Approximate values from a learned model for possibly hypothetical materials.

Calculations on the ZnxCd1−xSe (x = 0.625)/GaAs1−xPx (x = 0.1875) interface, coherently strained to (001)-oriented AlP with ML-HSE06 with spin–orbit coupling (remark: this method failed a lab check) yield an electron barrier from the first layer into the second of 0.47 eV.
With ML-HSE06 with spin–orbit coupling, we obtain for the AlP/MgSe interface, coherently strained to (001)-oriented InP (remark: this method failed a lab check) an electron barrier from the first layer into the second of 0.63 eV.
Calculations on the In0.9375Ga0.0625As0.9375Sb0.0625/In0.25Al0.75As0.125Sb0.875 interface, coherently strained to (001)-oriented GaSb with ML-HSE06 with spin–orbit coupling (remark: this method failed a lab check) yield an electron barrier from the first layer into the second of 1.43 eV.
Calculations on InAs/AlAs0.0625Sb0.9375 on AlSb(110) with ML-HSE06 with spin–orbit coupling (remark: this method failed a lab check) yield an electron barrier from the first layer into the second of 1.55 eV.